Crystal	Symmetry	Method	Rigidity modulus [GPa]
trigonal Bi₈Ni₃In₇	No. 164	ML-r²SCAN+rVV10	15
triclinic Al₃Li₃GeO₄F₈	No. 2	ML-r2SCAN meta-GGA	69
tetragonal plutonium diselenide (PuSe₂)	No. 140	ML-r²SCAN+rVV10	36
orthorhombic Zr₁₀ON₁₀	No. 57	ML-DFT (PBEsol)	156
Hf3B3Sb2	P-3m1	ML-r2SCAN meta-GGA	38
orthorhombic Fe₆HfSi₄P₂	No. 71	ML-r2SCAN meta-GGA	133
tetragonal GaSn₃Mg₄Sr₂	No. 115	ML-r2SCAN meta-GGA	24
monoclinic OsAsSe	No. 14	ML-r2SCAN meta-GGA	117